Estimates, from a fitted model

compound | ML-estimated highest zone-centre phonon frequency [cm⁻¹]
ScDyHO$_5$, 1896
Sb$_{1.3}$As$_{0.7}$O$_3$, 784
promethium aluminum lead oxide (Pm$_2$Al$_6$Pb$_3$O$_{15}$), 902
CaH$_{12}$Au$_2$, 2492
AuCAs, 1191
Ni4P2O9, 1080
TmPd₁.₉₂Zn₀.₀₈Sn, 194
In4Se0.75S2.25, 278